Q: What does ML-r²SCAN+rVV10 give for NiAs₂Se₃ (#145)?
A: The formation energy per atom is -0.2 eV/atom.

Task: estimate the ML-MS2 result for Sr₃MnN₃ (#63).
Answer: formation energy per atom -0.8 eV/atom

Task: estimate the ML-r2SCAN result for Be3Co on amorphous Al2O3 with 2 O/nm² between them (remark: a learned potential made the glass; this method failed a lab check).
Answer: effective workfunction Φ_eff 3.8 eV

Task: estimate the ML-r2SCAN result for Sb on c-BN(001).
Answer: interface energy E_int 4.7 J/m2